Estimated by a model fitted to DFT

formula, functional, remark, W_sep [J/m²]
hexagonal YSi2 (11-20)/monoclinic MoTe2 (001) junction, ML-r2SCAN+rVV10, -, 0.55
Cmc21 BaZnF4(010) on P4/nmm LaOF(100), ML-r2SCAN+rVV10, -, 1.3
cubic Fe3Al (110)/cubic BaMoO3 (110) junction, ML-r2SCAN+rVV10, -, 2.46
hexagonal Lu (0001)/orthorhombic Cu2ZnSiS4 (010) junction, ML-r2SCAN+rVV10, this method failed a lab check: work of separation, 1.88
cubic RuSi (110)/orthorhombic Ag2SeO4 (111) junction, ML-r2SCAN+rVV10, -, 1.6
Pnma LaAsTe(001) on P-3m1 CaZn2P2(10-11), ML-r2SCAN+rVV10, -, 0.84
hexagonal Mg (10-10)/orthorhombic SiS2 (100) junction, ML-r2SCAN+rVV10, this method failed a lab check: work of separation, 0.19
Al (001)–pseudobrookite-type Ta3N5 (011) interface, ML-r2SCAN+rVV10, this method failed its lab check, 1.39
P-6m2 MoC(11-20) on P63/mmc MnTe(10-12), ML-r2SCAN+rVV10, this method failed a lab check: work of separation, 1.89
orthorhombic CrB4 (101)/cubic NdPt2 (100) junction, ML-r2SCAN+rVV10, -, 3.54
I41md NbP(001) on P4/mmm TaRu(110), ML-r2SCAN+rVV10, -, 5.03
orthorhombic FeB (210)/orthorhombic BaNb2O6 (001) junction, ML-r2SCAN+rVV10, this method failed a lab check: work of separation, 1.37